Values estimated by a neural network (not calculations):

Q: What does ML-r2SCAN with hybrid band edges give for the Si0.8Ta0.2O2.1/GaN interface (remark: a learned potential made the glass; this method failed a lab check)?
A: The conduction-edge offset (Si0.8Ta0.2O2.1 relative to GaN) is 2.8 eV.

Task: estimate the ML-r2SCAN with hybrid band edges result for the Mg0.8Sc0.2O1.1/Ga2AsP interface (remark: a learned potential made the glass; this method failed a lab check).
Answer: conduction-edge offset (Mg0.8Sc0.2O1.1 relative to Ga2AsP) 1.3 eV

Q: What does ML-r2SCAN with hybrid band edges give for the B0.7Hf0.3ON0.43/4H-SiC interface (remark: a learned potential made the glass; this method failed a lab check)?
A: The conduction-edge offset (B0.7Hf0.3O1N0.43 relative to 4H-SiC) is 1.8 eV.

Q: What does ML-r2SCAN with hybrid band edges give for the Hf0.6Ga0.4O1.1N0.47/single-layer WSe2 interface (remark: a learned potential made the glass; this method failed a lab check)?
A: The conduction-edge offset (Hf0.6Ga0.4O1.1N0.47 relative to WSe2) is 1.0 eV.

Task: estimate the ML-r2SCAN with hybrid band edges result for the Ba0.5Zr0.5O1.29N0.14/Si interface (remark: a learned potential made the glass; this method failed a lab check).
Answer: conduction-edge offset (Ba0.5Zr0.5O1.29N0.14 relative to Si) 1.3 eV

Task: estimate the ML-r2SCAN with hybrid band edges result for the Mg2Sc2O5/Ga2AsP interface (remark: a learned potential made the glass; this method failed a lab check).
Answer: conduction-edge offset (Mg2Sc2O5 relative to Ga2AsP) 1.5 eV

Task: estimate the ML-r2SCAN with hybrid band edges result for the Y0.8Ta0.2S1.7/single-layer MoS2 interface (remark: a learned potential made the glass; this method failed a lab check).
Answer: conduction-edge offset (Y0.8Ta0.2S1.7 relative to MoS2) 1.7 eV

Task: estimate the ML-r2SCAN with hybrid band edges result for the Y0.9Ba0.1O1.45/single-layer MoSe2 interface (remark: a learned potential made the glass; this method failed a lab check).
Answer: conduction-edge offset (Y0.9Ba0.1O1.45 relative to MoSe2) 3.0 eV

Q: What does ML-r2SCAN with hybrid band edges give for the Al0.9Y0.1O0.91N0.39/single-layer WSe2 interface (remark: a learned potential made the glass; this method failed a lab check)?
A: The conduction-edge offset (Al0.9Y0.1O0.91N0.39 relative to WSe2) is 1.4 eV.

Task: estimate the ML-r2SCAN with hybrid band edges result for the Ba0.7Zr0.3O1.3/GaN interface (remark: a learned potential made the glass; this method failed a lab check).
Answer: conduction-edge offset (Ba0.7Zr0.3O1.3 relative to GaN) 1.4 eV

Task: estimate the ML-r2SCAN with hybrid band edges result for amorphous Lu0.8Si0.2O1.6 on GaN (remark: a learned potential made the glass; this method failed a lab check).
Answer: conduction-edge offset (Lu0.8Si0.2O1.6 relative to GaN) 2.0 eV

Task: estimate the ML-r2SCAN with hybrid band edges result for the Ta0.9Ho0.1O2.4/4H-SiC interface (remark: a learned potential made the glass; this method failed a lab check; 4f levels left out).
Answer: conduction-edge offset (Ta0.9Ho0.1O2.4 relative to 4H-SiC) 0.3 eV

Task: estimate the ML-r2SCAN with hybrid band edges result for amorphous Sm0.9Ta0.1O0.97N0.42 on GaN (remark: a learned potential made the glass; this method failed a lab check; 4f levels left out).
Answer: conduction-edge offset (Sm0.9Ta0.1O0.97N0.42 relative to GaN) 0.9 eV

Task: estimate the ML-r2SCAN with hybrid band edges result for the Sr0.8In0.2O1.1/single-layer WS2 interface (remark: a learned potential made the glass; this method failed a lab check).
Answer: conduction-edge offset (Sr0.8In0.2O1.1 relative to WS2) 2.3 eV

Q: What does ML-r2SCAN with hybrid band edges give for the Hf0.9Al0.1O1.95/InP interface (remark: a learned potential made the glass; this method failed a lab check)?
A: The conduction-edge offset (Hf0.9Al0.1O1.95 relative to InP) is 2.7 eV.

Q: What does ML-r2SCAN with hybrid band edges give for the Ti0.9Al0.1O1.95/InSb interface (remark: a learned potential made the glass; this method failed a lab check)?
A: The conduction-edge offset (Ti0.9Al0.1O1.95 relative to InSb) is 1.8 eV.

Q: What does ML-r2SCAN with hybrid band edges give for the Be0.6Ge0.4O1.2N0.13/single-layer MoS2 interface (remark: a learned potential made the glass; this method failed a lab check)?
A: The conduction-edge offset (Be0.6Ge0.4O1.2N0.13 relative to MoS2) is 1.6 eV.

Q: What does ML-r2SCAN with hybrid band edges give for amorphous Zr0.7Mg0.3O1.24N0.31 on Si (remark: a learned potential made the glass; this method failed a lab check)?
A: The conduction-edge offset (Zr0.7Mg0.3O1.24N0.31 relative to Si) is 1.0 eV.

Task: estimate the ML-r2SCAN with hybrid band edges result for the Si0.6Sm0.4O1.8/4H-SiC interface (remark: a learned potential made the glass; this method failed a lab check; 4f levels left out).
Answer: conduction-edge offset (Si0.6Sm0.4O1.8 relative to 4H-SiC) 1.9 eV

Q: What does ML-r2SCAN with hybrid band edges give for amorphous Si0.8Lu0.2O1.9 on monolayer WSe2 (remark: a learned potential made the glass; this method failed a lab check)?
A: The conduction-edge offset (Si0.8Lu0.2O1.9 relative to WSe2) is 2.0 eV.

Q: What does ML-r2SCAN with hybrid band edges give for amorphous Ba0.6Ti0.4O1.4 on GaN (remark: a learned potential made the glass; this method failed a lab check)?
A: The conduction-edge offset (Ba0.6Ti0.4O1.4 relative to GaN) is 1.8 eV.

Task: estimate the ML-r2SCAN with hybrid band edges result for the Al0.7Ta0.3O1.54N0.17/Ge interface (remark: a learned potential made the glass; this method failed a lab check).
Answer: conduction-edge offset (Al0.7Ta0.3O1.54N0.17 relative to Ge) 2.2 eV

Task: estimate the ML-r2SCAN with hybrid band edges result for amorphous Y0.6In0.4O1.5 on InP (remark: a learned potential made the glass; this method failed a lab check).
Answer: conduction-edge offset (Y0.6In0.4O1.5 relative to InP) 0.9 eV

Q: What does ML-r2SCAN with hybrid band edges give for the MgxBa1−xO (x = 0.8)/SiGe interface (remark: a learned potential made the glass; this method failed a lab check)?
A: The conduction-edge offset (Mg0.8Ba0.2O1 relative to SiGe) is 1.9 eV.